{"compound": "NiY8As4S3", "space_group": "R-3m", "method": "ML-r²SCAN", "volume-normalised absorption cross-section of a small spherical particle in water over 400–700 nm [μm²/μm³]": 14.4}
{"compound": "MgSiAsP", "space_group": "I212121", "method": "ML-r2SCAN+rVV10 and r2SCAN", "maximum longitudinal piezoelectric coefficient e33* [C/m²]": 0.18}